These calculated values have been blurred a little, so none is exact.

As for the Cl-doped W Σ5(310) GB (interstitial site 1), the segregation energy normalized by the number of defects with approximate r2SCAN (Ansatz, relaxing) comes out at -4.02 eV.
Our approximate HSE estimate of the Eb for neutral pair from neutral constituents (positive = bound) for a carbon–vacancy defect pair (C_N–V_N) in wurtzite aluminum nitride (P6_3mc) is 2.76 eV.
Entry for a fluorine–silicon defect pair (F_O–Si_Hf) in zircon-type hafnium orthosilicate: approximate PBE0 (0/+) thermodynamic transition level above the valence band edge = about 4.76 eV.
In the case of migration of the Ge_C–V_C pair in diamond-cubic carbon (2- charge state), the maximum E_saddle among steps that move the dopant from approximate HSE is 8.3 eV.
What does approximate HSE06 + SOC give for the valence band step from GaAs0.875P0.125 to GaP0.875Sb0.125 of the GaP1−xSbx (x = 0.125)/GaAs1−xPx (x = 0.125) heterojunction on GaAs(001)? about 0.02 eV.
Approximate r²SCAN | Mg substituting for Al, Ga or In at the In0.5Al0.5P/In0.5Ga0.5P(001) interface (0.78×10¹⁴ atoms/cm²) | E_seg (relative to bulk In0.5Ga0.5P) | about 0.04 eV
With exchange and correlation described by approximate HSE, the impurity energy in bulk Si0.75Ge0.25 relative to bulk silicon for substitutional Te on Ge or Si sites at the Si0.75Ge0.25/Si(001) interface (1.69×10¹⁴ atoms/cm²) (remark: the alloy is an ordered stand-in) is about -0.02 eV.
The approximate HSE data give the Eb for neutral pair from neutral constituents (positive = bound) for a fluorine–vacancy defect pair (F_O–V_Sc) in C-type scandia as 3.93 eV.
According to approximate r2SCAN+rVV10 with HSE06 band edges, the conduction band step from ZnTiO3 to CdS for cubic CdS (110)/rhombohedral ZnTiO3 (10-14) equals -1.33 eV.
